Machine-learning estimates, not calculations

Crystal	Symmetry	Case	Functional	Result
α-Al2O3	R-3c	Fe replacing Al next to Cu at an interstitial site	estimated HSE06	binding energy (positive if they attract) (Fe_Al(-1) + Cu_i(+1) → Fe_Al–Cu_i(0)) 1.12 eV
α-quartz SiO2	P3_221	Na at an interstitial site next to the O self-interstitial	surrogate HSE06	binding energy (positive if they attract) (Fermi level at the conduction band's bottom) 0.89 eV
m-HfO2	-	B replacing Hf next to P replacing Hf	ML-estimated HSE06	binding energy (positive if they attract) (B_Hf(-1) + P_Hf(+1) → B_Hf–P_Hf(0)) 1.07 eV
wurtzite GaN	P6_3mc	F at an interstitial site next to Li at an interstitial site	estimated HSE06	binding energy (positive if they attract) (F_i(+1) + Li_i(+1) → F_i–Li_i(+2)) 0.01 eV
cubic In2O3	-	Li replacing In next to an O vacancy	ML-HSE06	binding energy (positive if they attract) (Fermi level at the host's own trapped hole's level) 0.55 eV
4H-SiC	P63mc	H on Si's site next to S on C's site	surrogate HSE06	binding energy (positive if they attract) (Fermi level at the valence band's top) 2.57 eV
β-Ga2O3	C2/m	Ti on Ga's site next to interstitial Li	ML-predicted HSE06	binding energy (positive if they attract) (Ti_Ga(+1) + Li_i(+1) → Ti_Ga–Li_i(+2)) -0.38 eV
Si-I	-	Pd on a lattice site next to the Si self-interstitial	ML-predicted HSE06	binding energy (positive if they attract) (between neutral defects) 2.47 eV